| Formula | Symmetry | Case | Functional | Remark | Result |
|---|---|---|---|---|---|
| amorphous S64Li19Ba17 oxide | - | - | ML-r2SCAN with HSE06's shift | a learned potential made the glass; this method failed a lab check | predicted Tauc gap 6.7 eV |
| Mg$_2$CdSeS$_2$ | P3m1 | - | ML-DD-r2SCANH with spin-orbit coupling | - | predicted band gap 3.4 eV |
| C12H11BrO2 | Cc | - | ML-HSE | - | predicted band gap 4.0 eV |
| Ti3ZrO | Pnma | - | ML-r²SCAN | - | formation energy -1.2 eV/atom |
| CuRhF$_5$ (0 0 1) surface | C2/c | from the bulk band edges | ML-HSE | - | ionization potential 8.8 eV |
| BaZrS$_3$ (barium zirconium sulfide) | Pnma | point defect Cl$_{\mathrm{S}}$ | ML-HSE | further charges may be stable | transition level above valence band (+1/0) 1.8 eV |
| Rb$_2$PuS$_3$ | C2/m | - | ML-r2SCAN+rVV10 | - | formation energy -1.7 eV/atom |
| Cu$_3$GaAl$_{10}$O$_{18}$ | C2/m | - | ML-HSE | - | predicted band gap 3.8 eV |
| RbTiO$_3$ | P$\bar{1}$ | - | ML-HSE | - | predicted band gap 4.8 eV |
| Rb$_2$MnV$_2$O$_7$ (0 0 1) surface | P$\bar{4}$2$_1$m | from the bulk band edges | ML-HSE | - | ionization potential 3.8 eV |
| MgBe$_2$ZnTe$_4$ | P$\bar{4}$2$_1$m | - | ML-r2SCAN and r2SCAN+rVV10 | - | static dielectric constant 9 |
| Ba$_{13}$La$_2$Ti$_{16}$O$_{48}$ | R3m | - | ML-r²SCAN | - | static dielectric constant 71 |
| Cu2ZnNiTe4 | I-42m | (001) surface | ML-r²SCAN | - | work function 5.3 eV |
| SrIn$_2$Se$_4$ | Fddd | point defect C$_{\mathrm{Se}}$, at the allowed chemical potentials that minimize its formation energy | ML-r2SCAN+rVV10 with HSE06 band edges | further charges may be stable | formation energy with Fermi level in mid gap 4.4 eV |
| Ti$_3$Fe$_2$Pd | P4/mmm | - | ML-r²SCAN | - | plasma frequency 4.3 eV |
| amorphous Si27Se55Sb18 | - | - | ML-r2SCAN+D3 | a learned potential made the glass | formation energy -0.3 eV/atom |